Surrogate-model predictions

We ran ML-HSE06 on Ga on the O sublattice in the first coordination shell of Ti at a site normally held by In in bixbyite In2O3 (remark: shallow levels aren't counted) and found that its transition level above valence band (+2/+1) is 1.8 eV.
When the Cu_Ga-Mn_i pair in β-Ga2O3 is calculated with ML-predicted HSE06 (remark: shallow levels aren't counted), the ε(+3/+2) referenced to the valence band edge is 0.53 eV.